Machine-learning estimates, not calculations

the rutile IrO2(100)/cubic YIr2(110) interface was studied in ML-predicted r2SCAN+rVV10, where its work of separation equals 4.03 J/m².

Within ML-predicted r2SCAN+rVV10, lithiophosphate-structured Li3PO4(110) with a CuZn(110) overlayer (remark: this method failed a lab check: a work of adhesion's change between two substrates) is found to have a work of separation of 0.48 J/m².

Within ML-predicted r2SCAN+rVV10, the cubic LaPd3(111)/rhombohedral PdCoO2(01-12) interface is found to have a work of separation of 2.17 J/m².

Within ML-predicted r2SCAN+rVV10, the L12 NbRh3(100)/rutile IrO2(101) interface is found to have a work of separation of 4.59 J/m².

Within ML-predicted r2SCAN+rVV10, the rhombohedral PdCoO2(0001)/hexagonal La(0001) interface is found to have a work of separation of 5.36 J/m².

Within ML-predicted r2SCAN+rVV10, the trigonal Ta2C(0001)/tetragonal Cu2ZnSiTe4(103) interface (remark: this method failed a lab check: work of separation) is found to have a work of separation of 2.62 J/m².

Within ML-predicted r2SCAN+rVV10, the monoclinic Cu2SiSe3(010)/trigonal AgScSe2(10-10) interface is found to have a work of separation of 0.45 J/m².

I4/mmm ZrAl3(101) on Pm-3m SrTl(110) was studied in ML-predicted r2SCAN+rVV10, where its work of separation equals 1.79 J/m².

the monoclinic Cu2GeS3(010)/rhombohedral NaRhO2(10-14) interface was studied in ML-predicted r2SCAN+rVV10, where its work of separation equals 1.33 J/m².

Within ML-predicted r2SCAN+rVV10, the hexagonal SrPd5(10-10)/hexagonal ScB2(11-20) interface is found to have a work of separation of 4.65 J/m².

P21/c Pd7Se2(001) on Fm-3m NaBr(110) was studied in ML-predicted r2SCAN+rVV10 (remark: this method failed a lab check: work of separation), where its work of separation equals 0.5 J/m².

Within ML-predicted r2SCAN+rVV10, Im-3m Mo(110) on R-3m Pt2Te3(0001) is found to have a work of separation of 2.12 J/m².

Ti-terminated 312 MAX-structured Ti3SiC2(0001) with a Zr(0001) overlayer was studied in ML-predicted r2SCAN+rVV10 (remark: this method has passed no lab check, and failed one on pairs that react), where its work of separation equals 3.93 J/m².

Within ML-predicted r2SCAN+rVV10, the α-W(110)/hexagonal LaBr3(10-10) interface (remark: this method failed a lab check: work of separation) is found to have a work of separation of 0.56 J/m².

Within ML-predicted r2SCAN+rVV10, the cubic NaCl(100)/hexagonal MoS2(0001) interface is found to have a work of separation of 0.26 J/m².

fluorite-structured NiSi2(110) with a TiAl(101) overlayer was studied in ML-predicted r2SCAN+rVV10 (remark: this method has passed no lab check, and failed one on pairs that react), where its work of separation equals 3.1 J/m².

P213 RhSi(110) on I4/mmm Pt2Si(100) was studied in ML-predicted r2SCAN+rVV10, where its work of separation equals 2.89 J/m².

Within ML-predicted r2SCAN+rVV10, the monoclinic Pt3Si(10-1)/tetragonal Sr2TiO4(001) interface (remark: this method failed a lab check: work of separation) is found to have a work of separation of 1.78 J/m².

Within ML-predicted r2SCAN+rVV10, Pnma PtSi(011) on Fm-3m ErAs(100) is found to have a work of separation of 1.53 J/m².

Within ML-predicted r2SCAN+rVV10, the orthorhombic ScGe(111)/hexagonal Nb3Te4(10-10) interface is found to have a work of separation of 1.3 J/m².

the tetragonal WSi2(110)/orthorhombic Ru5Si3(110) interface was studied in ML-predicted r2SCAN+rVV10, where its work of separation equals 4.79 J/m².

Within ML-predicted r2SCAN+rVV10, the bcc Mo(110)/cubic Ir3Ge7(110) interface is found to have a work of separation of 3.84 J/m².

the hexagonal Ta4AlC3(0001)/monoclinic SrAl4O7(110) interface was studied in ML-predicted r2SCAN+rVV10 (remark: this method failed a lab check: work of separation), where its work of separation equals 1.85 J/m².

Within ML-predicted r2SCAN+rVV10, the WC-type ZrTe(10-11)/cubic Rb2Se(111) interface (remark: this method failed a lab check: work of separation) is found to have a work of separation of 0.72 J/m².

the β-NaN3(01-12)/rhombohedral GeTe(11-20) interface was studied in ML-predicted r2SCAN+rVV10, where its work of separation equals 0.26 J/m².

Within ML-predicted r2SCAN+rVV10, the fcc Pt(100)/trigonal Co2AlSi2(0001) interface is found to have a work of separation of 4.65 J/m².

Within ML-predicted r2SCAN+rVV10, the hexagonal K3Bi(10-10)/hexagonal GaN(10-10) interface is found to have a work of separation of 1.02 J/m².

Within ML-predicted r2SCAN+rVV10, the orthorhombic Ta3N5(110)/olivine-type BeAl2O4(101) interface is found to have a work of separation of 2.02 J/m².

the tetragonal TaO2(110)/tetragonal CoPt(100) interface was studied in ML-predicted r2SCAN+rVV10, where its work of separation equals 1.99 J/m².

Within ML-predicted r2SCAN+rVV10, P6/mmm YGa2(10-11) on P63/mmc MoS2(0001) (remark: this method failed a lab check: work of separation) is found to have a work of separation of 0.6 J/m².

the tetragonal Hf3Ge(100)/hexagonal Tb(10-10) interface was studied in ML-predicted r2SCAN+rVV10, where its work of separation equals 3.06 J/m².

Within ML-predicted r2SCAN+rVV10, P-3m1 Zr5Te6(10-10) on P-3m1 PdTe2(0001) is found to have a work of separation of 0.8 J/m².